Estimates for ideal, clean interfaces

{"formula": "film of Hf₃Si₂ (100) on TaON (100)", "xc": "estimated r2SCAN+rVV10", "remark": "this method failed a lab check: work of separation", "work per unit area to separate the interface into two free surfaces [J/m^2]": 2.61}
{"formula": "film of PtS (101) on CdCN₂ (011̄2)", "xc": "estimated r2SCAN+rVV10", "work per unit area to separate the interface into two free surfaces [J/m^2]": 0.81}
{"formula": "interface between La (001) and TaN-terminated TaN (0001) (ε-TaN structure)", "xc": "estimated r2SCAN+rVV10", "remark": "this method has passed no lab check, and failed one on pairs that react", "reversible work per unit area to separate the interface into two free surfaces [J/m^2]": 3.44}
{"formula": "film of CaAg (001) on ZnSnAs₂ (110)", "xc": "estimated r2SCAN+rVV10", "remark": "this method failed a lab check: work of separation", "work per unit area to separate the interface into two free surfaces [J/m^2]": 1.65}
{"formula": "film of PtSn₂ (110) on Zr₃AlN (010)", "xc": "estimated r2SCAN+rVV10", "work per unit area to separate the interface into two free surfaces [J/m^2]": 3.45}
{"formula": "film of HfB₂ (112̄0) on Sr₄P₂O (110)", "xc": "estimated r2SCAN+rVV10", "remark": "this method failed a lab check: work of separation", "work per unit area to separate the interface into two free surfaces [J/m^2]": 1.45}
{"formula": "P-6m2 ZrTe(10-10) on P63/mmc Re(0001)", "xc": "estimated r2SCAN+rVV10", "work per unit area to separate the interface into two free surfaces [J/m^2]": 1.84}
{"formula": "film of CaIr₂P₂ (0001) on SrIn₂O₄ (100)", "xc": "estimated r2SCAN+rVV10", "work per unit area to separate the interface into two free surfaces [J/m^2]": 2.27}
{"formula": "film of TiGa₃ (112) on Ta₅N₆ (101̄0)", "xc": "estimated r2SCAN+rVV10", "work per unit area to separate the interface into two free surfaces [J/m^2]": 3.55}
{"formula": "film of Ru (0001) on TaSb₂ (101̄)", "xc": "estimated r2SCAN+rVV10", "work per unit area to separate the interface into two free surfaces [J/m^2]": 2.58}
{"formula": "film of WC (101̄1) on YbPd (110)", "xc": "estimated r2SCAN+rVV10", "work per unit area to separate the interface into two free surfaces [J/m^2]": 2.66}
{"formula": "Fm-3m KCl(100) on Fm-3m SrO(100)", "xc": "estimated r2SCAN+rVV10", "work per unit area to separate the interface into two free surfaces [J/m^2]": 0.32}
{"formula": "film of LaCuO₃ (101̄4) on Ti₆Ge₅ (010)", "xc": "estimated r2SCAN+rVV10", "work per unit area to separate the interface into two free surfaces [J/m^2]": 4.93}
{"formula": "I4/mmm Ca4As2O(001) on I23 Bi12GeO20(100)", "xc": "estimated r2SCAN+rVV10", "work per unit area to separate the interface into two free surfaces [J/m^2]": 1.09}
{"formula": "interface between Os (0001) and SnO₂ (101) (rutile type)", "xc": "estimated r2SCAN+rVV10", "remark": "this method failed a lab check: a work of adhesion's change between two substrates", "reversible work per unit area to separate the interface into two free surfaces [J/m^2]": 2.5}
{"formula": "interface between Al₃Sc (111) and V₂O₅ (001) (shcherbinaite type)", "xc": "estimated r2SCAN+rVV10", "remark": "this method failed a lab check: a work of adhesion's change between two substrates", "reversible work per unit area to separate the interface into two free surfaces [J/m^2]": 2.67}
{"formula": "film of NdTe (100) on NaF (100)", "xc": "estimated r2SCAN+rVV10", "remark": "this method failed a lab check: work of separation", "work per unit area to separate the interface into two free surfaces [J/m^2]": 0.42}
{"formula": "I4/mcm TiSb2(110) on Cmcm FeAl6(001)", "xc": "estimated r2SCAN+rVV10", "work per unit area to separate the interface into two free surfaces [J/m^2]": 2.05}
{"formula": "film of AlGaAs₂ (001) [zincblende (100)] on Cu₂ZnSnS₄ (100)", "xc": "estimated r2SCAN+rVV10", "work per unit area to separate the interface into two free surfaces [J/m^2]": 1.04}
{"formula": "interface between Ag (001) and Y-terminated YB₂ (0001) (aluminium diboride type)", "xc": "estimated r2SCAN+rVV10", "remark": "this method has passed no lab check, and failed one on pairs that react", "reversible work per unit area to separate the interface into two free surfaces [J/m^2]": 2.44}
{"formula": "P63/mcm Ti5Si3(10-10) on Fm-3m Mg2Si(110)", "xc": "estimated r2SCAN+rVV10", "remark": "this method failed a lab check: work of separation", "work per unit area to separate the interface into two free surfaces [J/m^2]": 2.46}
{"formula": "film of ZrSiSe (001) on IrSi (011)", "xc": "estimated r2SCAN+rVV10", "work per unit area to separate the interface into two free surfaces [J/m^2]": 0.7}
{"formula": "interface between Fe (110) and LaScO₃ (001) (orthorhombic perovskite type)", "xc": "estimated r2SCAN+rVV10", "remark": "this method failed a lab check: a work of adhesion's change between two substrates", "reversible work per unit area to separate the interface into two free surfaces [J/m^2]": 1.75}
{"formula": "film of ZrW₂ (110) on TaMoN (001)", "xc": "estimated r2SCAN+rVV10", "work per unit area to separate the interface into two free surfaces [J/m^2]": 3.14}
{"formula": "film of SnS (100) on Ga₂AsP (100) [zincblende (110)]", "xc": "estimated r2SCAN+rVV10", "work per unit area to separate the interface into two free surfaces [J/m^2]": 0.38}
{"formula": "film of NbPd₃ (112) on ZrTe (101̄1)", "xc": "estimated r2SCAN+rVV10", "work per unit area to separate the interface into two free surfaces [J/m^2]": 2.83}
{"formula": "film of Nb₃Se₄ (101̄0) on Nb₅Si₃ (110)", "xc": "estimated r2SCAN+rVV10", "work per unit area to separate the interface into two free surfaces [J/m^2]": 1.9}
{"formula": "film of LaGa₂ (0001) on BaAg₅ (0001)", "xc": "estimated r2SCAN+rVV10", "work per unit area to separate the interface into two free surfaces [J/m^2]": 1.82}
{"formula": "film of Sr₃As₄ (110) on LaCuO₂ (011̄2)", "xc": "estimated r2SCAN+rVV10", "work per unit area to separate the interface into two free surfaces [J/m^2]": 0.85}
{"formula": "P63/mcm Hf5Al3N(10-10) on F-43m Li2AgSb(110)", "xc": "estimated r2SCAN+rVV10", "remark": "this method failed a lab check: work of separation", "work per unit area to separate the interface into two free surfaces [J/m^2]": 1.98}
{"formula": "film of α-W (110) on cubic TaN (100)", "xc": "estimated r2SCAN+rVV10", "work per unit area to separate the interface into two free surfaces [J/m^2]": 4.09}
{"formula": "film of K (111) on Cu₂HgSiS₄ (010)", "xc": "estimated r2SCAN+rVV10", "remark": "this method failed a lab check: work of separation", "work per unit area to separate the interface into two free surfaces [J/m^2]": 0.88}